Task: estimate the ML-hybrid DFT (HSE06) result for CaMg2H2F4 (P-6m2).
Answer: net spin moment 0.000 μ_B/atom

Task: estimate the ML-DFT (r2SCAN) result for SrZnS$_2$ (#29).
Answer: net spin moment 0.000 μ_B/atom

Q: What does ML-DFT (r2SCAN) give for Hf$_{18}$H (#166)?
A: The net spin moment is 0.000 μ_B/atom.

Q: What does ML-r²SCAN+rVV10 give for HfSnWO$_7$ (#4)?
A: The net spin moment is 0.000 μ_B/atom.